| Formula | Symmetry | Theory | Unscreened plasma frequency [eV] |
|---|---|---|---|
| SrPdSn3 | I4mm | ML-r2SCAN meta-GGA | 4.6 |
| V2TiSi | P4/mmm | ML-r2SCAN meta-GGA | 3.2 |
| YIr2P | I41/amd | ML-r2SCAN meta-GGA | 2.6 |
| HfSc7In12 | Amm2 | ML-r2SCAN meta-GGA | 3.0 |
| intermetallic CaMnCo2Sn2 | P-3m1 | ML-r2SCAN meta-GGA | 3.0 |
| ordered Ba0.5Ca3.5Mg7Ge7C | Cmmm | ML-r2SCAN meta-GGA | 2.4 |
| magnesium rhodium fluoride (MgRhF6) | Fm-3m | ML-r2SCAN meta-GGA | 0.9 |
| intermetallic RuPt2Sr | Pmmn | ML-r2SCAN meta-GGA | 3.4 |